Estimates, from a fitted model

For each compound: ML-estimated C44 [gigapascals]; ML-estimated thermal conductivity [W/(m K)]; ML-estimated melting temperature T_m [kelvin]; ML-estimated Debye temperature θ_D [K]
Ge2Ir | 44.5, 18.0, 1406, 255
magnesium hexaboride | 132, 22.2, 2121, 1127
Fe2Ge6H2O25Tb6 | 44.0, 2.46, 1551, 436
Hf0.73Y0.27O1.909 | 88, 2.62, 2656, 468
Nb3N | 93, 18.0, 2236, 397
cubic Fe0.16Ni0.84 (#225) | 124, 105, 1614, 453
AgF2NdSe | 30.8, 1.42, 1419, 260
PbNi0.5Nb0.5O3 | 63, 1.57, 1515, 325
MgH1.89F0.11 | 30.3, 7.0, 998, 694
Ti0.37V0.63 | 32.7, 14.7, 1709, 296
CaZn3 | 35.6, 36.8, 994, 330
CdNi2 | 61, 34.7, 1254, 299
GeO | 42.5, 6.4, 1023, 380
CdRu2S5 | 47.9, 6.1, 1346, 314
Cl2CsRb | 5.6, 0.92, 895, 165
strontium bromate | 17.0, 1.63, 776, 257
Cr2K3O8Tl | 14.9, 1.40, 1091, 254
Lu6MnO8 | 78, 5.7, 2376, 364
trigonal Al0.97Co0.03PO4 (#152) | 42.3, 3.82, 1243, 487
MoTaV | 57, 47.7, 2438, 326
Bi7Mo3 | 22.7, 2.85, 1012, 158
Ti3Sn | 38.6, 8.5, 1765, 297
Ag3NbZn9 | 44.0, 22.3, 1024, 272
RbSrCl3 | 7.4, 1.29, 1031, 197
F | 1.66, 2.33, 78.0, 157
Mg3Al1.96Lu0.04Ge3O12 | 87, 4.26, 1901, 660
Nb3Sb0.75Ge0.25 | 79, 7.4, 2051, 339
Cs0.92Rb0.08Br | 7.8, 0.70, 881, 144
Al16Co7Ti6 | 103, 5.7, 1614, 544
Fe0.27Ni0.73 | 121, 141, 1658, 465
Ge2Mg | 25.3, 10.7, 896, 302
Al2C3Mn3O12 | 56, 3.71, 1379, 611